In place of calculations or measurements, all entries below give a machine-learned model's estimate of what the named method would yield. Some random noise has been added.

ML-predicted r2SCAN | an interstitial Ag atom at the buried interface of WSi2-covered Ge(110) (remark: an idealized interface) | segregation energy (final minus initial energy as the dopant leaves the semiconductor interior for the best interface site) | -1.8 eV
This section concerns a complex of the La-on-Ge substitution and S on the Ge sublattice at nearest-neighbour separation in Ge, whose complex binding energy (sum of the two neutral formation energies minus that of the neutral pair) in ML-predicted HSE06 is about 3.1 eV.
Here the relaxed film-substrate work of separation for the Sc(0001)-on-MgAl2O4(001) (spinel structure) interface carrying 7.7 F atoms per square nanometre (remark: this method failed a lab check: a work of adhesion's change between two substrates) is given by ML-predicted r2SCAN+rVV10 as 0.45 J/m².
If ML-predicted r2SCAN is used for the Cr_i defect at the interface of Ge(110) with an overlayer of Na (remark: an idealized interface), the resulting bulk-to-interface transfer energy (dopant energy at the best interface site minus that in the semiconductor) is -1.4 eV.
Here the interfacial work of separation (both surfaces relaxed, impurity retained by the one that binds it more strongly) for the Ir(111)/KCl(001) (rock salt structure) boundary decorated with 11.3 atoms/nm² of Cl (remark: this method failed a lab check: a work of adhesion's change between two substrates) is given by ML-predicted r2SCAN+rVV10 as 0.40 J/m2.
